Rough figures, taken from calculations and perturbed at random.

The approximate r²SCAN+rVV10 with HSE06 band edges value of the VBO (film relative to the substrate) for I-43m Ca4Al6O13(100) on Fd-3m Ge(100) is about -3.8 eV.
The approximate r²SCAN+rVV10 with HSE06 band edges number for the VBO (film relative to the substrate) of the tetragonal AgYTe$_2$ (001)/eulytite-type Bi$_4$Ge$_3$O$_{12}$ (100) heterojunction is 2.21 eV.
Note on the cubic HfO$_2$ (110)/tetragonal AlInP$_2$ (100) [zincblende (110)] heterojunction: VBO (film relative to the substrate) with approximate r²SCAN+rVV10 with HSE06 band edges is -3.19 eV.
In approximate r²SCAN+rVV10 with HSE06 band edges, the VBO (film relative to the substrate) associated with Pn-3m Cu2O(110) on I4/m XeIF7(112) is about 2.7 eV.
For the Ruddlesden-Popper Ca$_3$Ti$_2$O$_7$ (100)/rock-salt HoN (100) heterojunction (remark: 4f levels left out), approximate r²SCAN+rVV10 with HSE06 band edges gives the VBO (film relative to the substrate) as about -2.29 eV.
Within approximate r²SCAN+rVV10 with HSE06 band edges, the VBO (film relative to the substrate) for P41212 TeO2(100) on P21/c La2SiO5(10-1) comes to 0.04 eV.
The approximate r²SCAN+rVV10 with HSE06 band edges result for the VBO (film relative to the substrate) of the trigonal CaO$_2$H$_2$ (0001)/monoclinic LaVO$_4$ (010) heterojunction is about 0.91 eV.
Here the VBO (film relative to the substrate) for P212121 As2O5(101) on I-42d AgAlS2(110) is given by approximate r²SCAN+rVV10 with HSE06 band edges as -2.85 eV.
The VBO (film relative to the substrate) that approximate r²SCAN+rVV10 with HSE06 band edges assigns to I4/mmm Ba2SnO4(001) on F-43m ScPtSb(100) is about -2.79 eV.
Our approximate r²SCAN+rVV10 with HSE06 band edges estimate of the VBO (film relative to the substrate) for the orthorhombic BaPdS$_2$ (110)/hexagonal InN (11$\bar{2}$0) heterojunction is 0.2 eV.
